# ML estimates for materials that may not exist

Fe6Ga4Pb3GeO20 [C2/m] by ML-r2SCAN -> shear modulus 50 GPa
CuTe3PRuS3 [P31m] by ML-r2SCAN -> shear modulus 18.6 GPa
Nb3Pt4Ga2 [C2/m] by ML-r2SCAN -> shear modulus 81 GPa
CuLaC2 [R-3m] by ML-r2SCAN -> shear modulus 50 GPa
RhSc2 [I4/mmm] by ML-r²SCAN+rVV10 -> shear modulus 46.1 GPa
Ti3IrSc2 [Cmmm] by ML-r2SCAN -> shear modulus 53 GPa
PtFeBa4O8 [Cmmm] by ML-r²SCAN+U -> shear modulus 46.7 GPa
TiNb2Mo [Immm] by ML-r2SCAN -> shear modulus 52 GPa
CuSrBaS3 [Cmcm] by ML-r²SCAN+rVV10 -> shear modulus 19.6 GPa
Tb4As3Mg [I4/mmm] by ML-r²SCAN+rVV10 -> shear modulus 50 GPa
Sn9Ge3Te4S8 [P2_1/c] by ML-r²SCAN+rVV10 -> shear modulus 17.9 GPa
Mg10Bi3YO16 [P1] by ML-r2SCAN -> shear modulus 59 GPa